Compound	Space group	Method	Result
Tl2MnCl4	P21/m	ML-HSE06 hybrid DFT	estimated band gap 4.4 eV
Ba₄PtIr₂O₁₂	C2/m	ML-r2SCAN meta-GGA	E_form -1.9 eV atom⁻¹